Within ML-DFT-PBEsol, LaZnBi2 (I4/mmm) is found to have a resistivity ρ at 300 K of 42.1 uOhm cm. Within ML-r²SCAN+rVV10, the (101̄4) facet of HgLi₂Te (R3̄m, No. 166) is found to have a surface energy σ of 0.33 J/m^2.